Approximate values from a learned model for known or invented materials.

1. NaK2CeBi2 (space group P-3m1): ML-r2SCAN+rVV10 shifted to the HSE06 gap photon energy hν at the 10 per micron onset of direct absorption 1.69 eV
2. Sr5Si8O21 (space group C2/c, no. 15): ML-r2SCAN shifted to the HSE06 gap photon energy hν at the 10 per micron onset of direct absorption 8.09 eV
3. V10HgO15 (space group Pnma, no. 62): ML-r2SCAN+U shifted to the HSE06 gap photon energy hν at the 10 per micron onset of direct absorption 1.52 eV
4. YScV2O8 (space group P6_3mc, no. 186): ML-r2SCAN shifted to the HSE06 gap photon energy hν at the 10 per micron onset of direct absorption 4.87 eV
5. TaTlK2S4 (space group Fddd, no. 70): ML-r2SCAN+rVV10 shifted to the HSE06 gap photon energy hν at the 10 per micron onset of direct absorption 3.70 eV
6. C6H5ClO2S3 (space group P21/c): ML-r2SCAN+rVV10 shifted to the HSE06 gap photon energy hν at the 10 per micron onset of direct absorption 3.20 eV
7. ordered Rb1.5K1.5P (space group P3m1, no. 156): ML-r2SCAN shifted to the HSE06 gap photon energy hν at the 10 per micron onset of direct absorption 1.88 eV
8. Ba2IClF2 (space group P4mm, no. 99): ML-r2SCAN shifted to the HSE06 gap + SOC photon energy hν at the 10 per micron onset of direct absorption 6.47 eV
9. InTl2RbF6 (space group I4/m, no. 87): ML-r2SCAN shifted to the HSE06 gap photon energy hν at the 10 per micron onset of direct absorption 5.62 eV
10. Ba3AsCl3 (space group Pm-3m, no. 221): ML-r2SCAN+rVV10 shifted to the HSE06 gap photon energy hν at the 10 per micron onset of direct absorption 2.63 eV
11. ordered K2.5Na2.5ReO6 (space group C2, no. 5): ML-r2SCAN shifted to the HSE06 gap photon energy hν at the 10 per micron onset of direct absorption 4.21 eV
12. Nb2OTe4Br10 (space group P-1, no. 2): ML-r2SCAN+rVV10 shifted to the HSE06 gap photon energy hν at the 10 per micron onset of direct absorption 1.79 eV
13. SrH4S3 (space group Pmc2_1, no. 26): ML-r2SCAN+rVV10 shifted to the HSE06 gap photon energy hν at the 10 per micron onset of direct absorption 5.43 eV
14. Ag8SeF6 (space group R-3, no. 148): ML-r2SCAN shifted to the HSE06 gap photon energy hν at the 10 per micron onset of direct absorption 2.26 eV
15. Nb2MnNa2O5 (space group R3m, no. 160): ML-r2SCAN+U shifted to the HSE06 gap photon energy hν at the 10 per micron onset of direct absorption 2.51 eV
16. K3Li3As2O8 (space group Pbcn): ML-r2SCAN shifted to the HSE06 gap photon energy hν at the 10 per micron onset of direct absorption 7.09 eV
17. TaBiZn2O6 (space group R-3, no. 148): ML-r2SCAN shifted to the HSE06 gap photon energy hν at the 10 per micron onset of direct absorption 4.26 eV
18. MoLi3O4F (space group Pnma, no. 62): ML-r2SCAN shifted to the HSE06 gap photon energy hν at the 10 per micron onset of direct absorption 6.18 eV
19. PtTl2OF4 (space group Cmcm, no. 63): ML-r2SCAN+rVV10 shifted to the HSE06 gap photon energy hν at the 10 per micron onset of direct absorption 3.60 eV
20. ThLi2Cl8 (space group C2/m, no. 12): ML-r2SCAN+rVV10 shifted to the HSE06 gap photon energy hν at the 10 per micron onset of direct absorption 5.09 eV
21. PdNiF4 (space group Pmn2_1, no. 31): ML-r2SCAN+U shifted to the HSE06 gap photon energy hν at the 10 per micron onset of direct absorption 4.23 eV
22. LaBaSe2F (space group P4/nmm, no. 129): ML-r2SCAN+rVV10 shifted to the HSE06 gap photon energy hν at the 10 per micron onset of direct absorption 3.18 eV
23. In2Sc3Cs5C10O30 (space group R-3, no. 148): ML-r2SCAN shifted to the HSE06 gap photon energy hν at the 10 per micron onset of direct absorption 6.83 eV
24. MnBiF6 (space group C2/m, no. 12): ML-r2SCAN+U+rVV10 shifted to the HSE06 gap photon energy hν at the 10 per micron onset of direct absorption 4.99 eV